Formula, Theory, Remark, Ideal work of separation (W_sep) [J m-2]
ScNi2(111) (Fd-3m) on a K3P(10-10) (P63/mmc) substrate, ML-r2SCAN+rVV10, this method failed a lab check, 1.17
WC(10-11) (P-6m2) on a MoTe2(001) (P21/m) substrate, ML-r2SCAN+rVV10, this method failed a lab check, 1.54
Ge4As2Te7(0001) (R-3m) on an AlF3(01-12) (R-3c) substrate, ML-r2SCAN+rVV10, this method failed a lab check, 0.18
PdCu3(100) (Pm-3m) on a Nb2Se9(010) (P-1) substrate, ML-r2SCAN+rVV10, this method failed a lab check, 1.83